A fitted model's guesses for possibly hypothetical materials (not first-principles results)

When La₂PdZn (space group P4/mmm) is calculated with ML-r²SCAN, the plasma frequency is 4.42 eV. When CaSi on 3C-SiC(110) is calculated with ML-r²SCAN, the interface energy is 1.97 J/m².